{"formula": "Li2PdO2", "sg": "Immm", "case": "tellurium-for-lithium substitution (Te_Li)", "xc": "ML-DD-RSH-CAM", "remark": "further charges may be stable", "transition level ε(+1/0) measured from the VBM [eV]": 2.75}
{"formula": "InGeSe", "sg": "R-3m", "case": "iodine-for-selenium substitution (I_Se)", "xc": "ML-r2SCAN+rVV10 with HSE06 band edges", "remark": "further charges may be stable", "transition level ε(+1/0) measured from the VBM [eV]": 0.75}
{"formula": "Ag2BeGeSe4", "sg": "I-4", "case": "antimony-for-germanium substitution (Sb_Ge)", "xc": "ML-r2SCAN with HSE06 band edges", "remark": "further charges may be stable", "transition level ε(+1/0) measured from the VBM [eV]": 1.01}
{"formula": "GdBiTe3", "sg": "P21/m", "case": "iodine-for-tellurium substitution (I_Te)", "xc": "ML-r2SCAN+rVV10 with HSE06 band edges", "remark": "further charges may be stable", "transition level ε(+1/0) measured from the VBM [eV]": 1.35}
{"formula": "LaV2O6(BrO3)", "sg": "Pbcm", "case": "Mo on V's site", "xc": "ML-hybrid DFT (HSE06)", "remark": "further charges may be stable", "transition level ε(+1/0) measured from the VBM [eV]": 2.82}
{"formula": "barium zirconium sulfide", "sg": "Pnma", "case": "vanadium-for-zirconium substitution", "xc": "ML-hybrid DFT (HSE06)", "remark": "further charges may be stable", "transition level ε(+1/0) measured from the VBM [eV]": 0.37}
{"formula": "HgCd2Se2S", "sg": "Cmc21", "case": "bromine-for-sulfur substitution (Br_S)", "xc": "ML-hybrid DFT (HSE06)", "remark": "further charges may be stable", "transition level ε(+1/0) measured from the VBM [eV]": 1.20}
{"formula": "Ba2OTe", "sg": "P4/nmm", "case": "nitrogen-for-tellurium substitution (N_Te)", "xc": "ML-r2SCAN+rVV10 with HSE06 band edges", "remark": "further charges may be stable", "transition level ε(+1/0) measured from the VBM [eV]": 0.98}
{"formula": "CsCrMo3O8", "sg": "P3m1", "case": "manganese-for-molybdenum substitution (Mn_Mo)", "xc": "ML-r2SCAN with HSE06 band edges", "remark": "further charges may be stable", "transition level ε(+1/0) measured from the VBM [eV]": 0.79}
{"formula": "KScO2", "sg": "R-3m", "case": "interstitial K", "xc": "ML-r2SCAN with HSE06 band edges", "remark": "further charges may be stable", "transition level ε(+1/0) measured from the VBM [eV]": 5.37}
{"formula": "Cs2Li2PuO4", "sg": "C2/m", "case": "hydrogen interstitial (H_i)", "xc": "ML-r2SCAN with HSE06 band edges", "remark": "further charges may be stable", "transition level ε(+1/0) measured from the VBM [eV]": 2.23}
{"formula": "magnesium orthosilicate", "sg": "Pnma", "case": "europium-for-magnesium substitution (Eu_Mg)", "xc": "ML-r2SCAN with HSE06 band edges", "remark": "further charges may be stable", "transition level ε(+1/0) measured from the VBM [eV]": 3.75}